# Approximate values from a learned model for materials that may not exist

ML-r2SCAN+rVV10 predicts that P42/mnm CoGa3(111) on Pnma YF3(010) has a shortest distance across of 2.16 Å.
ML-r2SCAN+rVV10 predicts that Cmcm ZrSi2(001) on I4/mmm Sr2TiO4(001) has a shortest distance across of 1.77 Å.
ML-r2SCAN+rVV10 predicts that a P63/mmc MoTe2(0001)/Ia-3d Gd3Ga5O12(110) junction has a shortest distance across of 2.81 Å.
ML-r2SCAN+rVV10 gives an I41/amd YSi2(001)/P-4m2 Ga2AsP(100) [zincblende (110)] junction a shortest distance across of 2.31 Å.
ML-r2SCAN+rVV10 predicts that Pnma ZrPtGe(001) on Fm-3m PrN(100) has a shortest distance across of 2.03 Å.
ML-r2SCAN+rVV10 predicts that an I-42d CdGeAs2(101)/R-3 CaSnF6(01-12) junction has a shortest distance across of 2.28 Å.
ML-r2SCAN+rVV10 gives a Pm-3m RuAl(110)/P3121 Se(10-10) junction a shortest distance across of 2.34 Å.
ML-r2SCAN+rVV10 predicts that a Fd-3m ZnGa2O4(110)/Fm-3m Cs2GeF6(111) junction has a shortest distance across of 2.19 Å.
ML-r2SCAN+rVV10 gives a P63/mmc Nb2GaC(10-10)/C2/c Lu2SiO5(20-1) junction a shortest distance across of 2.02 Å.
ML-r2SCAN+rVV10 predicts that Fm-3m NaBr(110) on Fm-3m Rb2O(111) has a shortest distance across of 2.94 Å.
ML-r2SCAN+rVV10 predicts that a F-43m ZnSe(100)/F-43m ZnTe(110) junction has a shortest distance across of 2.44 Å.
ML-r2SCAN+rVV10 predicts that Fm-3m Au(110) on P63/mmc Zr(10-11) has a shortest distance across of 2.72 Å.
ML-r2SCAN+rVV10 predicts that a P4/mmm MnPt(001)/I4/mcm Pt3Ge(101) junction has a shortest distance across of 2.58 Å.
ML-r2SCAN+rVV10 predicts that Fd-3m MgCu2(111) on Cmcm ZrSi2(021) has a shortest distance across of 2.25 Å.
ML-r2SCAN+rVV10 predicts that an I4/mmm Gd2BiO2(101)/P-3m1 BaMg2As2(0001) junction has a shortest distance across of 1.95 Å.
ML-r2SCAN+rVV10 gives a P63mc CdS(11-20)/Fd-3m Si(110) junction, lattice match 4 a shortest distance across of 2.18 Å.
ML-r2SCAN+rVV10 gives a F-43m GaSb(110)/Fd-3m Ge(100) junction a shortest distance across of 2.47 Å.
ML-r2SCAN+rVV10 predicts that a C2/c PrNbO4(22-1)/Fd-3m Ti2C(100) junction has a shortest distance across of 1.92 Å.
ML-r2SCAN+rVV10 gives a P42/nmc Zn3P2(100)/Imm2 ClSi6N8(100) junction a shortest distance across of 1.91 Å.
ML-r2SCAN+rVV10 gives a P6/mmm AlB2(0001)/Fm-3m ZrN(100) junction a shortest distance across of 2.33 Å.
ML-r2SCAN+rVV10 predicts that F-43m BeS(110) on P4/nmm AgLaOS(102) has a shortest distance across of 1.55 Å.
ML-r2SCAN+rVV10 predicts that a Fm-3m SrO(100)/Pnnm InS(100) junction has a shortest distance across of 3.15 Å.
ML-r2SCAN+rVV10 gives a P-421c Pd4S(100)/Pnma Ni2Si(100) junction a shortest distance across of 2.34 Å.
ML-r2SCAN+rVV10 predicts that a P4/nmm LaOF(101)/Fm-3m PbS(100) junction, lattice match 2 has a shortest distance across of 2.45 Å.